Estimates, from a fitted model

# ML-estimated band gap [eV]
rhombohedral Cs4ZnBr6 [R-3c] 5.51
Ni0.2Sr0.8O 2.86
TlSn5I5Br3Cl3 2.57
AlGaTeSe6 1.71
cubic ZnHo2Se4 [Fd-3m] 1.77
BaMgSb0.95Bi0.05F 1.38
RbBe2FeO3F2 2.90
ScCu0.9Co0.1Ca0.01O2 3.67
CsCeS3O8 3.21
Zn0.93Hg0.07Se 2.16
HfS0.95Se1.05 1.49
PrZnB5O10 6.27
Be0.95TeCd0.05 2.86
Li4PbPd3I12 1.22
Rb2Te3S4 1.82
Yb0.92Sc0.08Se 1.23